crystal & theory & interface dipole [eV] \\
\hline
P42/mnm FeGa3(101) on P21/c ZnAs2(100) & ML-r2SCAN+rVV10 & 0.18 \\
hexagonal InGaO$_{3}$ (10$\bar{1}$2) on a tetragonal LaCuOSe (100) substrate & ML-r2SCAN+rVV10 & 1.60 \\
cubic Ir (100) on a perovskite YScO$_{3}$ (110) substrate & ML-r2SCAN+rVV10 & 2.35 \\
P42/mnm SnO2(100) on Fd-3m C(111), fit 4 & ML-r2SCAN+rVV10 & 0.45 \\
fluorite CaF$_{2}$ (111) on an orthorhombic Ag$_{2}$BaSnS$_{4}$ (001) substrate & ML-r2SCAN+rVV10 & -0.37 \\
cubic KCl (100) on a tetragonal TlInSe$_{2}$ (110) substrate & ML-r2SCAN+rVV10 & -0.46 \\
rhombohedral CdCN$_{2}$ (01$\bar{1}$2) on a cubic BaSnO$_{3}$ (100) substrate & ML-r2SCAN+rVV10 & 0.06 \\
cubic CeO$_{2}$ (110) on an orthorhombic YFeO$_{3}$ (001) substrate, lattice match 2 & ML-r2SCAN+rVV10 & -1.18 \\
orthorhombic Si$_{2}$N$_{2}$O (010) on a rhombohedral Sr$_{3}$P$_{2}$O$_{8}$ (0001) substrate & ML-r2SCAN+rVV10 & 3.44 \\
fcc Ag (111) on a SiC (110) (F$\bar{4}$3m) substrate & ML-r2SCAN+rVV10 & -0.68 \\
Ag2BaSnSe4(010) (I222) on a Nb2O5(100) (C2/c) substrate & ML-r2SCAN+rVV10 & -0.10 \\
orthorhombic NiSi (111) on a cubic Cu$_{3}$VS$_{4}$ (110) substrate & ML-r2SCAN+rVV10 & 0.15 \\
monoclinic SrGeO$_{3}$ (10$\bar{1}$) on an orthorhombic MgTe$_{2}$O$_{5}$ (010) substrate & ML-r2SCAN+rVV10 & -0.43 \\
antifluorite Mg$_{2}$Si (110) on a hexagonal CdS (10$\bar{1}$0) substrate, lattice match 2 & ML-r2SCAN+rVV10 & -0.66 \\
rhombohedral NiBr$_{2}$ (0001) on a trigonal ZrS$_{2}$ (0001) substrate & ML-r2SCAN+rVV10 & -0.05 \\
rhombohedral AlF$_{3}$ (10$\bar{1}$4) on a cubic SrCl$_{2}$ (111) substrate & ML-r2SCAN+rVV10 & 2.07 \\
fcc Pt (110) on an orthorhombic GeF$_{2}$ (101) substrate & ML-r2SCAN+rVV10 & 0.27 \\
cubic PtSn$_{2}$ (110) on a cubic Sc$_{2}$O$_{3}$ (110) substrate & ML-r2SCAN+rVV10 & 1.46 \\
fcc Cu (111) on a β-TeO$_{3}$ (10$\bar{1}$1) substrate & ML-r2SCAN+rVV10 & -2.65 \\
monoclinic Ba$_{2}$ZnO$_{3}$ (010) on a tetragonal GeO$_{2}$ (100) substrate & ML-r2SCAN+rVV10 & -2.47 \\
vacancy-ordered double perovskite Cs$_{2}$ZrCl$_{6}$ (110) on an orthorhombic PtO$_{2}$ (010) substrate & ML-r2SCAN+rVV10 & -1.54 \\
cubic NiAl (110) on an orthorhombic PbZrO$_{3}$ (100) substrate & ML-r2SCAN+rVV10 & 0.97 \\
tetragonal MoSi$_{2}$ (110) on a fluorite CaF$_{2}$ (111) substrate, lattice match 2 & ML-r2SCAN+rVV10 & 0.97 \\
P6/mmm NbAu2(10-10) on Pbam Bi2Al4O9(010) & ML-r2SCAN+rVV10 & 0.68 \\